These calculated values have been blurred a little, so none is exact

{"compound": "monoclinic HfO2", "system": "Sc substituting for Hf paired with Sn at a Hf site", "method": "approximate HSE06", "neutral binding energy [eV]": 0.38}